Estimates, from a fitted model

Table. ML-estimated melting point [kelvin].
GeI | 570
copper sodium iodide (Cu0.05Na0.95I) | 829
Hf-Sn-Pb compound HfSnPb | 1336
Ba-In-Pd compound BaIn2Pd2 | 1207
Y3Sb2I15Cl16 | 477
europium molybdenum lead oxide (Eu5Mo2PbO12) | 1835
Nb-Sc compound NbSc | 1869
Al-W compound AlW2 | 2468
Sm26In9Os8 | 1269
Ag2FeSnTe4 | 869
manganese indium gallium sulfide (MnInGaS4) | 1355
yttrium dysprosium oxide (YDyO3) | 2511
CoCBr6 | 413
Al-Yb compound AlYb2 | 1050
hafnium thallium chloride (HfTl2Cl6) | 902
K3Gd4Sc3O12 | 2093
Cu0.3999Ni0.5301S | 1115
lead bromide (PbBr4) | 394
LiNi2In | 1261
RbAs2 | 939
rubidium manganese chloride (Rb3MnCl5) | 819
potassium palladium iodide (K2PdI6) | 625
Rb3YCl6 [Fm-3m] | 1063
Mg-Zn-Pt compound MgZnPt [Cmcm, No. 63] | 1332